Wherever a method is named below, the value is a machine-learned estimate of what it would give, not a calculation or measurement. Some random noise has been added.

When nitrogen on a host lattice site at the plane of contact between Ti5Si3 (Mn5Si3 type) and SiGe(100) (remark: an idealized interface) is treated with surrogate DFT-r2SCAN, the interfacial segregation energy (energy at the preferred interface site, taking the semiconductor interior as zero) is -4.55 eV.
For a single selenium atom replacing Si in the interfacial region of MoN/Si(110) (remark: an idealized interface), the surrogate DFT-r2SCAN dopant segregation energy is -1.81 eV.
Applied to substitutional antimony at the interface between Pd2Ge (Fe2P type) and SiGe(100) (remark: an idealized interface), surrogate DFT-r2SCAN gives the interfacial segregation energy (energy at the preferred interface site, taking the semiconductor interior as zero) as about -1.2 eV.
The table lists the surrogate DFT-r2SCAN interfacial dopant segregation energy for a single titanium interstitial at the Cr (bcc)/SiGe(100) interface (remark: an idealized interface) as about -1.8 eV.
Evaluating the dopant segregation energy (best interface site relative to the semiconductor interior, negative if the interface is preferred) for the a-In0.9P0.1O1.6/Si(100) interface with an extra iron atom between lattice sites (remark: an idealized interface; a learned potential made the glass) with surrogate DFT-r2SCAN gives -0.49 eV.
Evaluating the segregation energy (best interface site versus semiconductor bulk, negative values favour pile-up) for the lithium interstitial placed at the ScGa2 (relaxed from COD 1523235)-on-SiGe(100) interface (remark: an idealized interface) with surrogate DFT-r2SCAN gives -1.0 eV.
In surrogate DFT-r2SCAN, the segregation energy (best interface site versus semiconductor bulk, negative values favour pile-up) associated with an interstitial carbon atom in the interfacial region of Rh2Si/Si(110) (remark: an idealized interface) is -1.54 eV.
Turning to the ruthenium interstitial placed at the Ca5Ge3-on-SiGe(100) interface (remark: an idealized interface), the surrogate DFT-r2SCAN segregation energy (dopant energy at the best interface site minus that inside the semiconductor) amounts to -1.3 eV.
Method: surrogate DFT-r2SCAN; property: bulk-to-interface transfer energy (dopant energy at the best interface site minus that in the semiconductor); structure: interstitial palladium at the interface that SiGe(100) forms with Cr3Si (A15) (remark: an idealized interface); value: -1.6 eV.
According to surrogate DFT-r2SCAN, the segregation energy (negative when the best interface site is more stable than a site inside the semiconductor) for the a-ScTaO4/Si(100) heterointerface hosting interstitial chromium (remark: an idealized interface; a learned potential made the glass) equals about 0.0 eV.
Q: What is the surrogate DFT-r2SCAN dopant segregation energy for a substitutional arsenic atom at the junction of Mo3Ga (relaxed from COD 4003990) and Si(111) (remark: an idealized interface)? A: about -0.7 eV.
